Estimated by a model fitted to DFT

Within ML-estimated r2SCAN+rVV10, ScAl$_3$(110) with a Ti$_6$Ge$_5$(011) overlayer is found to have an interface separation energy of 2.72 J/m².
Within ML-estimated r2SCAN+rVV10, BiNbO$_4$(010) with a BiGaO$_3$(010) overlayer is found to have an interface separation energy of 1.57 J/m².
Within ML-estimated r2SCAN+rVV10, YSe(100) with a Mo$_3$B$_2$(201) overlayer is found to have an interface separation energy of 1.98 J/m².
Within ML-estimated r2SCAN+rVV10, GaP(110) with an InSb(100) overlayer is found to have an interface separation energy of 0.7 J/m².
Within ML-estimated r2SCAN+rVV10, Hf$_3$Si$_2$(100) with an AuSn(10-11) overlayer is found to have an interface separation energy of 2.75 J/m².
Within ML-estimated r2SCAN+rVV10, MgGeP$_2$(110) with a ScPdSb(110) overlayer is found to have an interface separation energy of 1.6 J/m².
SrS(100) with a SiTe$_2$(01-11) overlayer was studied in ML-estimated r2SCAN+rVV10 (remark: this method failed a lab check: work of separation), where its interface separation energy equals 0.3 J/m².
orthorhombic BiVO$_4$(010) with an YH$_2$(110) overlayer was studied in ML-estimated r2SCAN+rVV10 (remark: this method failed a lab check: work of separation), where its interface separation energy equals 1.89 J/m².
Within ML-estimated r2SCAN+rVV10, BaAg$_2$(011) with an Ag(100) overlayer is found to have an interface separation energy of 1.49 J/m².
Fm-3m InTe(111) on Fm-3m TaC(100) was studied in ML-estimated r2SCAN+rVV10, where its interface separation energy equals 0.96 J/m².
Within ML-estimated r2SCAN+rVV10, Zr$_2$InN(0001) with a Pm(0001) overlayer is found to have an interface separation energy of 2.72 J/m².
P63/mcm Hf5Ge3(0001) on P63/mcm Zr5Si3(0001) was studied in ML-estimated r2SCAN+rVV10, where its interface separation energy equals 4.47 J/m².
InAs(110) with a HfMo$_2$(110) overlayer was studied in ML-estimated r2SCAN+rVV10 (remark: this method failed a lab check: work of separation), where its interface separation energy equals 2.75 J/m².
Within ML-estimated r2SCAN+rVV10, Ag$_3$PS$_4$(010) with a Ni$_2$In$_3$(0001) overlayer (remark: this method failed a lab check: work of separation) is found to have an interface separation energy of 0.98 J/m².
BaCu$_2$Se$_2$(101) with a Li$_2$CeP$_2$(0001) overlayer was studied in ML-estimated r2SCAN+rVV10, where its interface separation energy equals 0.64 J/m².
Within ML-estimated r2SCAN+rVV10, Ba$_3$As$_2$O$_8$(01-12) with a Pd$_{20}$Te$_7$(01-12) overlayer (remark: this method failed a lab check: work of separation) is found to have an interface separation energy of 0.77 J/m².